Estimates, from a fitted model

For each compound: ML-estimated transverse sound velocity [km/s]; ML-estimated thermal conductivity [W/(m K)]; ML-estimated Debye temperature [K]; ML-estimated volume per atom [Å³]
AuF₂.₄Br₀.₆ is 1.2 1.03 150 17.7
Ag₂S₀.₃W₀.₇O₄ is 1.3 0.71 182 14.1
K₅GeP₃ is 2.1 1.25 232 30
Cs₂CoI₂Cl₂ is 1.2 0.57 118 39